Estimates, from a fitted model

# ML-estimated mean atomic volume [Å^3]; ML-estimated Debye temperature [K]; ML-estimated highest optical phonon frequency [cm-1]
cubic Co2Nb4O (No. 227), 14.1, 350, 475
Al2Te4IO12, 15.3, 290, 888
Se6RhBr3, 27, 150, 304
Zr7Be2Cl6, 21, 310, 526
ScS3, 19.6, 340, 536
Ga2Ge4O11, 13.5, 390, 960
Cs2AgBiBr5.45I0.55, 37, 130, 176
YbCoSi5, 15.6, 460, 446